At the ML-r2SCAN+rVV10 with HSE06 band edges level, Pnma SrNbO3(100) on R-3c NdAlO3(10-11) (remark: this method failed a lab check; 4f levels left out) shows a Schottky barrier height for electrons of 1.2 eV.

At the ML-r2SCAN+rVV10 with HSE06 band edges level, a Cmcm CaAg(001)/P6₃/mmc InSe(0001) Schottky contact (remark: this method failed a lab check) shows a Schottky barrier height for electrons of 0.2 eV.

According to ML-r2SCAN+rVV10 with HSE06 band edges, a R3̄m PdCoO₂(0001)/I4̄2m Cu₂CdSiTe₄(110) Schottky contact (remark: this method failed a lab check) has a Schottky barrier height for electrons of 0.7 eV.

According to ML-r2SCAN+rVV10 with HSE06 band edges, a Fddd TiSi₂(010)/Cmce BaSiN₂(010) Schottky contact (remark: this method failed a lab check) has a Schottky barrier height for electrons of 3.8 eV.